Estimates, from a fitted model

Columns: ML-estimated thermal conductivity [W/m·K]; ML-estimated melting temperature [K]
Rb5KTe3 = 1.20 1016
calcium tantalum sulfide (Ca2Ta2S7) = 1.04 1395
terbium indium scandium oxide (TbIn0.1Sc0.9O3) = 2.42 2315
Rb0.1Cs0.9In5S8 = 1.22 1263
Na9B2SbS9 = 0.96 888
V0.7Nb0.3Ge2 = 8.6 1561
SrZn2As0.2Sb1.8 = 1.72 1220
Rb3Ag6HgI10Br = 0.155 645
yttrium cobalt antimonide (YCoSb) = 2.45 1668
barium lithium arsenide (BaLiAs) = 2.04 1450
ZnLi(InS2)3 [Cc] = 2.37 1310
intermetallic YbMg2Ga2 = 31.6 1080
Zr3.74Si0.26 = 10.4 1757
Cd0.85Sr0.15F2 [Fm-3m] = 1.72 1276
Mg3Si3B2O12 = 4.21 1740
K0.9Na0.1B5.67 = 36.5 2046
AgCo1.04Sn0.96S4 = 1.18 1097
Ca2ScN2Cl = 4.17 1728
BiLiTe2 [Fm-3m] = 0.71 1022
Ni2CoRuO6 = 4.98 1476
rhodium tungsten oxide (Rh2WO6) [P42/mnm] = 9.0 1807
titanium nickel boride (TiNiB) = 22.0 1901
zinc mercury telluride (Zn2HgTe3) = 1.30 1197
Na3Ca4H12As3O19 = 1.56 961